Machine-learning estimates, not calculations

estimated r2SCAN+rVV10 gives strontium(111) on anti-anatase-type dimolybdenum nitride (001) (remark: this method has passed no lab check, and failed one on pairs that react) an interfacial work of separation of 1.7 J m-2. estimated r2SCAN+rVV10 predicts that beryllium(0001) on Nb-terminated 211 MAX-type Nb$_2$AlC(0001) (remark: this method has passed no lab check, and failed one on pairs that react) has an interfacial work of separation of 4.56 J m-2. estimated r2SCAN+rVV10 predicts that the fcc aluminum(100)/β′-TaRu(101) interface has an interfacial work of separation of 3.53 J m-2. estimated r2SCAN+rVV10 predicts that F-43m SiC(110) on Cmcm SnSe(010) has an interfacial work of separation of 1.32 J m-2. estimated r2SCAN+rVV10 predicts that lead(111) on titanium dioxide (101) (anatase type) (remark: this method failed a lab check: a work of adhesion's change between two substrates) has an interfacial work of separation of 0.43 J m-2. estimated r2SCAN+rVV10 predicts that the hexagonal molybdenum diselenide (0001)/cubic argon(100) interface has an interfacial work of separation of 0.15 J m-2. estimated r2SCAN+rVV10 gives the tetragonal copper indium sulfide (101)/rhombohedral MgAl$_2$Se$_4$(0001) interface an interfacial work of separation of 0.21 J m-2. estimated r2SCAN+rVV10 predicts that Fm-3m Ir(111) on P6/mmm NdGa2(10-11) has an interfacial work of separation of 3.93 J m-2. estimated r2SCAN+rVV10 gives the tetragonal VNi$_3$(112)/hexagonal zirconium(0001) interface an interfacial work of separation of 4.67 J m-2. estimated r2SCAN+rVV10 gives Immm CsS(101) on P4/nmm LaOF(101) an interfacial work of separation of 0.28 J m-2. estimated r2SCAN+rVV10 gives P63/mmc Zr(10-11) on Fm-3m Pt(100) an interfacial work of separation of 6.31 J m-2. estimated r2SCAN+rVV10 predicts that P-62m TaN(11-20) on I-42m Cu2HgSiTe4(001) (remark: this method failed a lab check: work of separation) has an interfacial work of separation of 0.8 J m-2. estimated r2SCAN+rVV10 gives potassium(110) on CrB-type tantalum monoboride (101) (remark: this method has passed no lab check, and failed one on pairs that react) an interfacial work of separation of 1.04 J m-2. estimated r2SCAN+rVV10 gives the cubic YbHg(110)/tetragonal barium hydride iodide (001) interface (remark: this method failed a lab check: work of separation) an interfacial work of separation of 0.43 J m-2. estimated r2SCAN+rVV10 gives the tetragonal titanium trialuminide (101)/cubic tantalum carbide (100) interface an interfacial work of separation of 2.31 J m-2. estimated r2SCAN+rVV10 predicts that P63/mmc Sm(0001) on Fddd TiSi2(111) has an interfacial work of separation of 2.73 J m-2.